Estimates for ideal, clean interfaces

With surrogate r²SCAN+rVV10, we obtain for YSi (001) (Cmcm) grown on Ag (100) (Fm-3m) an interface separation energy of 1.85 J m-2.

Calculations on the tetragonal zirconia-type HfO2 (101)–Ag (001) interface with surrogate r²SCAN+rVV10 (remark: this method failed a lab check: a work of adhesion's change between two substrates) yield a work of interfacial separation per unit area of 0.76 J m-2.